Ge–a-Al0.5Si0.5O0.7N0.7 interface; ML-r2SCAN with hybrid band edges (remark: a learned potential made the glass; this method failed a lab check); electron tunneling barrier: 2.87 eV
71.1SiO2–11.1Al2O3–17.8MgO glass (mol%); ML-r2SCAN+rVV10 (remark: a learned potential made the glass); density (d): 2.50 g/cm³
ZnTe(110) [F-43m] with a ScPdSb(110) [F-43m] overlayer; ML-r2SCAN+rVV10 with HSE06 band edges; valence band lineup (ScPdSb measured from ZnTe): 1.46 eV
junction between CdSe and In0.75Al0.0625Ga0.1875As, strained to InP (001); ML-HSE06+SOC (remark: this method failed a lab check); conduction band lineup (In0.75Al0.0625Ga0.1875As measured from CdSe): 0.00 eV
Ti2Fe (space group I4/mmm), (211) surface; ML-DFT (PBEsol); work function Φ: 3.75 eV
junction between GaSb0.4375P0.5625 and ZnSe, strained to GaAs (001); ML-HSE06+SOC (remark: this method failed a lab check); valence band lineup (GaP0.5625Sb0.4375 measured from ZnSe): 1.24 eV
GaN (space group P6_3mc), Ca on the Ga site; ML-hybrid DFT (HSE06) (remark: further charges may be stable); acceptor ionization energy (0/1-): 0.48 eV
YSe on a GaN(10-10) substrate; ML-DFT (r2SCAN); interfacial energy σ: 0.16 J m⁻²
Ga2Te5(121) [I4/m] with a ScN(100) [Fm-3m] overlayer; ML-r2SCAN+rVV10 with HSE06 band edges; valence band lineup (ScN measured from Ga2Te5): 0.10 eV
SrF2(110) covered by Co(0001); ML-r2SCAN+rVV10 with HSE06 band edges; electron barrier height: 3.85 eV
KNaScInO4 (space group R3m); ML-DFT (r2SCAN); conduction-band effective mass: 0.46 m₀
LiTaO3(10−10) covered by Pt(111); ML-r2SCAN+rVV10 (remark: this method failed a lab check); work of separation W_sep: 1.14 J m⁻²